* F4LiTb (I41/a): ML-hybrid DFT (HSE06) (remark: 4f levels left out) predicted band gap 10.1 eV
* Br4Cl11Nb3Rb4Te (P-1): ML-HSEsol predicted band gap 1.5 eV
* Hg4ZnO5 (I4/m): ML-hybrid DFT (HSE06) predicted band gap 0.0 eV
* Ca2Ge7Pt12 (P-6): ML-hybrid DFT (HSE06) predicted band gap 0.0 eV
* ZnYPbN3 (C222): ML-hybrid DFT (HSE06) predicted band gap 1.0 eV
* In3LaO9Sb2 (P63cm): ML-hybrid DFT (HSE06) predicted band gap 3.4 eV
* Ga2HgS2Se2 (C2): ML-hybrid DFT (HSE06) predicted band gap 2.2 eV
* Ca2HfS6Tc (Fm-3m): ML-hybrid DFT (HSE06) predicted band gap 1.2 eV